Estimates, from a fitted model

# ML-estimated elastic constant C11 [gigapascals]; ML-estimated atomic volume [Å³]; ML-estimated ΔH_f [eV per atom]
Ca0.12Mn2.43Al1.98Ga0.47Si0.5Ge2.5O12: 270 10.64 -2.53
SmBiIr2O7: 290 12.64 -1.68
Mg0.024Cd0.056Fe0.18Zn0.74Al2O4: 280 9.63 -3.02
Cu0.7Cd0.3Cl: 45 21.8 -0.86
Mg0.99Mn0.01O2H2: 160 8.19 -1.92
Pm-3m TlPb3: 45 29.6 -0.06
NaH0.73F0.27: 51 13.94 -0.97
Mn(AsO2)2: 74 14.86 -1.61
OsC: 671 10.20 0.12
Ca0.12Mn2.43Al1.98Fe0.47Si2.8Te0.2O12: 290 10.02 -2.87
Cd2Ge: 90 22.7 0.01
Ca2.99Mg0.01Fe1.97Al0.03Ge3O12: 240 11.66 -2.44
Y3.9Tm0.1NiCd: 80 26.3 -0.32
CoPd4Sn5: 170 18.55 -0.48
Al2BAs3: 150 19.50 -0.33
Zr0.92Nb0.08C0.94: 470 13.19 -1.06
Cl2Ge: 26 26.0 -0.91
CeCo2Sn2: 160 19.56 -0.45
Re2Si: 470 13.64 -0.25
K2PdBr6: 22 30.1 -1.12
Cr2Sn2O7: 390 10.66 -2.13
Te0.9Se0.1: 34 32.7 -0.03
Ag0.9Au0.1: 140 17.00 -0.02
Zn2Ge: 110 17.98 -0.04